| Compound | Symmetry | Functional | Young's modulus E [GPa] |
|---|---|---|---|
| Be1 O7 S2 | P-42_1m | ML-r2SCAN+rVV10 | 56 |
| Si2ON2 | Cmc21 | ML-DFT (PBEsol) | 226 |
| ZrTi8O6 | P2/m | ML-DFT (r2SCAN) | 299 |
| B4 Ir2 Mn1 | Immm | ML-DFT (r2SCAN) | 314 |